Pd₉SnCu₂Ba₅ (Immm) was studied in ML-r²SCAN, where its intraband plasma frequency equals 2.49 eV.
Sc₄GdPbO₈ (R3m) was studied in ML-r²SCAN, where its intraband plasma frequency equals 1.55 eV.
ordered Hf₀.₅Zr₀.₅TiCu (Pmmm) was studied in ML-r²SCAN, where its intraband plasma frequency equals 2.68 eV.
PtRuNb₆ (Pm3̄) was studied in ML-r²SCAN, where its intraband plasma frequency equals 3.50 eV.
GaVNb₆ (Pm3̄) was studied in ML-r²SCAN, where its intraband plasma frequency equals 3.14 eV.
Within ML-r²SCAN, Ge₅PdPt₂ (P4̄m2) is found to have an intraband plasma frequency of 4.87 eV.
Within ML-r²SCAN, GaZn₂Pt₄Hf (P6̄2m) is found to have an intraband plasma frequency of 4.76 eV.
Ni₃Fe₄ (Immm) was studied in ML-r²SCAN, where its intraband plasma frequency equals 6.53 eV.
La15Mg4Pd2Pt12Au6 (R3m) was studied in ML-r²SCAN, where its intraband plasma frequency equals 2.27 eV.
Y3Ni4Sb4 (Immm) was studied in ML-r²SCAN, where its intraband plasma frequency equals 2.63 eV.
Within ML-PBEsol, from the Fermi surface, La3NdTe4 (P63/mmc) is found to have an average unscreened plasma frequency of 3.41 eV.
Within ML-r²SCAN, Ru₅WTa₂B₂ (P4/mbm) is found to have an intraband plasma frequency of 3.03 eV.